Approximate values from a learned model for materials that may not exist.

Crystal, Symmetry, Method, Cohesive energy per atom [eV per atom]
tetragonal Ti10Cr3Sn3O2, #83, ML-DFT (r2SCAN), 4.79
trigonal Bi2CaO6, #162, ML-DFT (r2SCAN), 4.07
hexagonal Nb2V3Ga, #194, ML-DFT (r2SCAN), 5.15
Ti2As2IBr, P4/mmm, ML-DFT (r2SCAN), 3.92
Ni9Ag2Te12Mo3, P1, ML-r2SCAN+rVV10, 3.96
monoclinic Sr3MgCu3, #10, ML-DFT (r2SCAN), 2.69
YOsPtZn, Pmma, ML-DFT (r2SCAN), 5.38
triclinic Sr5Al4Co5B6O25, #2, ML-DFT (r2SCAN), 6.07
tetragonal YMg6Sc4Ni3P8, #123, ML-DFT (r2SCAN), 4.33
orthorhombic Er6Mn2Ga3Se6, #63, ML-r2SCAN+rVV10, 4.99
tetragonal CaGeAl5, #123, ML-DFT (r2SCAN), 3.51
orthorhombic Ba8La3Sc5O20, #19, ML-DFT (r2SCAN), 6.33
cubic Lu3GeS, #221, ML-DFT (r2SCAN), 5.09
cubic PdInFe, #216, ML-DFT (r2SCAN), 3.74
NaSrP3O9, P-1, ML-DFT (r2SCAN), 5.43
triclinic SrLa12Sn2USe24, #2, ML-DFT (r2SCAN), 5.05
hexagonal RbCoF3, #194, ML-DFT (r2SCAN), 4.20
trigonal TiAl2Ge3, #164, ML-DFT (r2SCAN), 4.02
orthorhombic Mg2Pt3Al9, #55, ML-DFT (r2SCAN), 4.45
Sc2TiNb12Al12Sn12, C2/m, ML-DFT (r2SCAN), 4.79
orthorhombic Y3MgSn2, #62, ML-DFT (r2SCAN), 4.08
AgLa2Se3, Immm, ML-r2SCAN+rVV10, 5.08
tetragonal Hf5Mg2Al, #139, ML-DFT (r2SCAN), 4.95
rhombohedral NaTa(DyO3)2, #148, ML-DFT (r2SCAN), 6.82
monoclinic Ca15Cu6Sn2P, #4, ML-DFT (r2SCAN), 3.05
tetragonal LaMg2In, #123, ML-DFT (r2SCAN), 2.73
Mg3Tl4Sn4Se13, R-3m, ML-r2SCAN+rVV10, 3.34
ZnFe2P2, P-3m1, ML-DFT (r2SCAN), 3.71
NaGePO5, P-1, ML-DFT (r2SCAN), 5.05
trigonal Sr2Ca2Co6NiSn, #156, ML-DFT (r2SCAN), 3.71
tetragonal MnCu8, #139, ML-DFT (r2SCAN), 3.81
orthorhombic Sc6Ge7Br, #59, ML-r2SCAN+rVV10, 4.87